At the ML-r2SCAN+rVV10 shifted to the HSE06 gap level, monoclinic CsGeSbSe$_{3}$ [No. 11] shows an onset of direct absorption at 1 per μm of 1.47 eV.

According to ML-r2SCAN+rVV10 shifted to the HSE06 gap, cubic Cs$_{2}$LiNpCl$_{6}$ [No. 225] has an onset of direct absorption at 1 per μm of 4.22 eV.

At the ML-r2SCAN+U shifted to the HSE06 gap level, triclinic CrTa$_{2}$O$_{5}$N [No. 1] shows an onset of direct absorption at 1 per μm of 3.45 eV.

At the ML-r2SCAN shifted to the HSE06 gap level, orthorhombic Mn$_{9}$B$_{2}$As$_{2}$O$_{18}$ [No. 18] shows an onset of direct absorption at 1 per μm of 3.48 eV.

According to ML-r2SCAN+U shifted to the HSE06 gap, monoclinic Sr$_{4}$Y$_{2}$Fe$_{2}$Se$_{5}$O$_{5}$ [No. 8] has an onset of direct absorption at 1 per μm of 2.30 eV.

According to ML-r2SCAN+U shifted to the HSE06 gap, rhombohedral RaCo$_{3}$V$_{2}$S$_{8}$(SH)$_{2}$ [No. 166] has an onset of direct absorption at 1 per μm of 1.74 eV.

At the ML-r2SCAN shifted to the HSE06 gap level, monoclinic RbPO$_{3}$ [No. 7] shows an onset of direct absorption at 1 per μm of 7.85 eV.

According to ML-r2SCAN shifted to the HSE06 gap, orthorhombic Cd$_{3}$WN$_{4}$ [No. 38] has an onset of direct absorption at 1 per μm of 2.45 eV.